Surrogate-model predictions

Formula & Case & Functional & Remark & Result \\
\hline
4H-SiC & Cl–Co complex (Cl$_{C}$–Co$_{C}$) & ML-predicted HSE & shallow levels aren't counted & transition level above valence band (0/-1) 2.81 eV \\
zinc-blende GaP & S–Co complex (S$_{P}$–Co$_{i}$) & ML-HSE & shallow levels aren't counted & transition level above valence band (+2/+1) 1.34 eV \\